| Crystal | Space group | Theory | Result |
|---|---|---|---|
| Cl3CuKTl | Cmcm, #63 | ML-r2SCAN+rVV10 | bulk modulus B 23.9 GPa |
| RhTa8(0001) | R-3, #148 | ML-r2SCAN+rVV10 | work function 3.93 eV |